## Ga3AlTe4Br4 (space group P21212, No. 18), at a temperature of 300 K
ML-r²SCAN+rVV10 results
frequency below which phonons contribute 90% of κ_L: 71 cm-1